Estimates, from a fitted model

Ga5Sr3As7 sample notes — ML-estimated band gap should be 0.91 eV.